ML-r2SCAN predicts that a MoW gate electrode on a-HfO2, interfacial oxygen 2 nm⁻² (remark: a learned potential made the glass; this method failed a lab check) has an effective work function of 4.04 eV.